Calculated results with some random noise added

Formula; Space group; System; Functional; Remark; Result
4H-SiC; No. 186; Ge–Al defect pair (GeSi–AlSi); approximate HSE06; -; complex binding energy (> 0 is attractive) for Al_Si^1- + Ge_Si^0 → (Al_Si-Ge_Si)^1- -0.21 eV
monoclinic HfO2; -; Sn–C defect pair (SnHf–CO); approximate HSE06; "the host may rearrange around C_O–Sn_Hf(+6); C_O–Sn_Hf(+6) may not be converged"; (6+/4+) CTL above the VBM 1.41 eV
ordered Hf0.5Zr0.5O2; No. 7; N–C defect pair (NO–CO), chemically ordered alloy; approximate HSE06; a level of C_O–N_O may be missing; (3+/1+) CTL above the VBM 2.46 eV
alpha-Al2O3; No. 167; Si–Hf defect pair (SiAl–HfAl); approximate HSE06; -; complex binding energy (> 0 is attractive) for Hf_Al^1+ + Si_Al^1- → (Hf_Al-Si_Al)^0 2.86 eV
wurtzite GaN; P63mc; B on Ga's site next to interstitial Ga; approximate HSE06; B_Ga–Ga_i(+3) has rearranged away from the named sites; complex binding energy (> 0 is attractive) for EF at the VBM 3.35 eV
Si; -; Na–Ge defect pair (Na_i–Ge_Si); approximate HSE06; -; complex binding energy (> 0 is attractive) for Ge_Si^0 + Na_i^1+ → (Ge_Si-Na_i)^1+ 0.23 eV
monoclinic ZrO2; No. 14; F–Cl defect pair (F_i–Cl_O); approximate HSE06; F_i can rearrange into a lower defect; complex binding energy (> 0 is attractive) for EF at midgap 0.5 eV
Al1 N1; -; vacancy–Si defect pair (VN–SiAl); approximate HSE06; -; complex binding energy (> 0 is attractive) for Si_Al^1+ + Vac_N^0 → (Si_Al-Vac_N)^1+ -0.18 eV